Predictions of a model fitted to DFT (not simulated directly).

## tetragonal intermetallic CuY2 (space group I4/mmm)
ML-r²SCAN+rVV10 results
shear modulus G: 32 GPa